crystal & space group & method & mean interband ε2 from 800 to 2500 nm \\
\hline
La$_2$Pd$_4$NiAg$_3$ & P$\bar{4}$m2, no. 115 & ML-r2SCAN meta-GGA & 37.3 \\
Y$_2$Ir$_4$GaAl & P$\bar{3}$m1, no. 164 & ML-r2SCAN meta-GGA & 44.1 \\